One useful number: Cs2Te0.9O0.1 has an ML-estimated characteristic Debye temperature of 112 K.
- Si6TbV6: ML-estimated Debye temperature Θ_D ~ 719 K
At room temperature the ML-estimated Debye θ of Cu2S2Se2SnSr is approximately 274 K.
Example 2.3. In5Y has an ML-estimated Debye temperature θ_D of 210 K.
Product: BaCa2P2 (Cmc21, #36)
ML-estimated Debye temperature Θ_D: 275 K
At room temperature, Ni0.89Co0.11S2 has an ML-estimated Debye temperature θ_D of 440 K.
Near room temperature, the ML-estimated Debye temperature of Ba0.59K0.41SbO3 is 464 kelvin.
ML-estimated Debye temperature of BeInRbSiTe5 at 300 K: 161 K